Estimates, from a fitted model

Columns: ML-estimated stiffness coefficient C12 [GPa]; ML-estimated tensile modulus [GPa]
O8TiW2: 74 90
F6PRb: 9 17.3
Ba3N2: 25 35.7
Cl14FeK4Se2: 11 18.4
F2: 3.6 8.9
Sn0.01Si0.99: 60 148
C2MgO6Sr: 66 102
MnO3F: 11 31.1
MnGa2: 40 150
K0.04Na0.96F: 22 70
Yb0.9Sm0.1PO4: 25 174
Ce0.8Sm0.2: 16 38.4
CdHOsCl5: 17 23.2
Br6HfRb2: 10 18.2
Bi3Zr: 47 59
Ag0.5Ge0.5: 61 76
Se3P3.4Te3.6: 11 23.5
LaNO16Ti3Zn6: 120 141
Cl2Xe: 5.6 11.4
Os0.7Ru0.3: 220 620
Cl2CsNa (space group Fm-3m): 10 24.2
Ca2.98Mg0.02Fe1.96Al0.04Si3O12: 90 220
Ga0.98B0.02: 32 84
Ni0.25Fe2.16Al0.35O4: 150 195